Estimates, from a fitted model

# ML-estimated polycrystalline bulk modulus [gigapascals]; ML-estimated characteristic Debye temperature [K]; ML-estimated hardness [HV]
InO, 93 270 474
SiS, 28.2 330 340
LaAl2Sn2, 62 260 288
CrTlZrC, 129 320 479
Ba2Tb6Si2MgO16, 132 420 892
Bi2SO4(TeO3)2 (space group C2/c, #15), 42.2 240 267
EuCo1.7Ni0.3As2, 56 260 454
Bi2Se4O11, 32.5 240 236
CaAgF3, 70 330 152
Rb6Ca2Cr9Se32, 23.1 180 193
Se0.06Te0.94C6N2F4, 9.4 180 189
ScZr2P4, 116 440 781
NdCsSe2, 36.4 200 163
Pb0.621Mg0.06Cd0.24Sr0.079F2, 60 240 162
Mn6As, 97 390 570
Gd2BaO4, 106 350 630
TmMgAu2, 98 200 286
Na4CoF6, 51 430 208
ClNbO2, 35.1 310 396
Ir0.73Fe0.27, 288 370 350
CsZrON, 68 260 590
NbCu4, 161 330 484
PdCuF6, 36.5 290 341
RbBr3, 8.1 110 35.7